Rough figures, taken from calculations and perturbed at random

AlAs, nearest-neighbor Be_Al–V_As pair; approximate HSE06 hybrid DFT; binding energy Eb for Be_Al^- + V_As^+ -> (Be_Al-V_As)^0 (energy cost of separating the pair) 0.56 eV
beta-Ga2O3 (C2/m), Be on Ga's site next to Ca on Ga's site; approximate HSE06 hybrid DFT; binding energy Eb for Be_Ga^- + Ca_Ga^- -> (Be_Ga-Ca_Ga)^2- (energy cost of separating the pair) 0.13 eV
Si, nearest-neighbor Bi_Si–Se_Si pair; approximate HSE06 hybrid DFT; binding energy Eb for neutral defects (energy cost of separating the pair) 0.94 eV
monoclinic HfO2 (P21/c), In on Hf's site next to a vacancy of O; approximate HSE06 hybrid DFT; binding energy Eb for In_Hf^- + V_O^0 -> (In_Hf-V_O)^- (energy cost of separating the pair) 1.92 eV
4H-SiC, B incorporated on the Si sublattice adjacent to vanadium incorporated on the Si sublattice; approximate HSE06 hybrid DFT; binding energy Eb for Fermi level at the conduction band minimum (energy cost of separating the pair) 0.12 eV
m-ZrO2, nearest-neighbor Ca_Zr–Ga_Zr pair; approximate HSE06 hybrid DFT (remark: the host may rearrange around Ca_Zr–Ga_Zr(0); the host may rearrange around Ca_Zr(0)); binding energy Eb for Ca_Zr^0 + Ga_Zr^0 -> (Ca_Zr-Ga_Zr)^0 (energy cost of separating the pair) 0.9 eV
InGaZnO4 (#10), nearest-neighbor Hf_In–Sn_Ga pair, alloy with ordered site occupancy; approximate HSE06 hybrid DFT (remark: Hf_In–Sn_Ga(+2) can rearrange into a lower defect); binding energy Eb for Hf_In^+ + Sn_Ga^+ -> (Hf_In-Sn_Ga)^2+ (energy cost of separating the pair) -0.4 eV
GaAs, nearest-neighbor Ga_As–V_As pair; approximate HSE06 hybrid DFT (remark: Ga_As–v_As can rearrange into a lower defect; v_As can rearrange into a lower defect); binding energy Eb for Ga_As^- + V_As^+ -> (Ga_As-V_As)^0 (energy cost of separating the pair) 0.31 eV